Estimated by a model fitted to DFT

{"formula": "zinc-blende InP", "sg": "F-43m", "case": "Zn on In's site next to interstitial N", "xc": "ML-HSE06", "remark": "shallow levels aren't counted", "0/-1 level, VBM-referenced [eV]": 1.04}